Read every value below as a machine-learned estimate of what the stated method would give, not as a calculation or measurement. Some random noise has been added.

The value we adopt for the estimated HSE06 pair binding energy of a substitutional Au atom and O on a host lattice site side by side in silicon (remark: all defects neutral) is 2.00 eV.
We report the estimated HSE06 binding energy of the added interstitial for an extra Mo atom between lattice sites held at a vacant site bordered by two Te in substitutional positions in Ge (Fd-3m) (remark: all defects neutral) as 2.0 eV.
For substitutional Zn on the Si site at the Ca/Si(111) interface (remark: an idealized interface), we find the estimated r2SCAN segregation energy per dopant atom to be -1.35 eV.
For substitutional Ca on the Y site adjacent to an empty O lattice site in bixbyite Y2O3, the estimated HSE06 neutral complex binding energy is about 4.6 eV.
For the vacancy-centred Sb2CV cluster in silicon, estimated HSE06 gives the total neutral-cluster binding energy as 4.1 eV.
Checked the estimated HSE06 stepwise interstitial binding energy for interstitial H attached to a vacancy whose nearest neighbours include two Sb in silicon (remark: all defects neutral) and got 2.67 eV.
The estimated HSE06 neutral-pair binding energy (positive when the pair is more stable than its separate neutral parts) for S occupying one N site adjacent to Y at a site normally held by Si in β-Si3N4 is 6.1 eV.
The estimated HSE06 data give the neutral-pair binding energy (positive when the pair is more stable than its separate neutral parts) for the nearest-neighbour configuration of Co at a site normally held by In and the Si_Ga substitutional defect in InGaAs2 as about -0.2 eV.
In estimated r2SCAN, the segregation energy (final minus initial energy as the dopant leaves the semiconductor interior for the best interface site) associated with an interstitial Fe atom at the SiGe(110) face beneath a layer of V3Si (remark: an idealized interface) is -2.3 eV.
Using estimated r2SCAN, we find that the segregation energy (minimum dopant energy over interface sites minus its energy within the semiconductor) for one Sn atom in place of a host Si atom at the junction of VCoSi and Si(111) (remark: an idealized interface) is about 0.08 eV.
Based on estimated r2SCAN+rVV10, the work of separation after relaxation for Au(111) on C49-type TiSi2(001) with Cl at 0.62 monolayer coverage where the two meet (remark: this method has passed no lab check, and failed one on pairs that react) is estimated at about 0.43 J/m².
We consider F occupying one O site and H occupying one O site on neighbouring sites in HfSiO4, for which the estimated HSE06 binding energy (drop in energy from two distant neutral defects to one neutral pair) is about 2.81 eV.
We consider an interstitial N atom next to one Se atom in place of a host O atom in GeO2 (P42/mnm), for which the estimated HSE06 neutral-pair binding energy is about 1.6 eV.
Modelling an interface holding B at a coverage of 0.47 ML between Rh(111) and olivine-type BeAl2O4(100) (remark: not checked against measurements) with estimated r2SCAN, one finds that the separation energy per unit area (after relaxation, impurity kept on the side that minimizes the energy) is 2.46 J/m².
